Estimates from a network trained on simulations for possibly hypothetical materials (not first-principles results)

[ML-r2SCAN+rVV10] Cmcm SrSn(010)/P-3m1 Ge2As2Te5(0001) (remark: this method failed a lab check): work of separation = 0.7 J/m²
[ML-r2SCAN+rVV10] R-3m Bi(0001)/P21/c La2SiO5(10-1) (remark: this method failed a lab check): work of separation = 0.4 J/m²
[ML-r2SCAN+rVV10] C2/c SrGeO3(11-1)/Fm-3m ZrO2(110) (remark: this method failed a lab check): work of separation = 1.2 J/m²
[ML-r2SCAN+rVV10] F-43m CdTe(110)/R-3m CuGaO2(01-12) (remark: this method failed a lab check): work of separation = 0.5 J/m²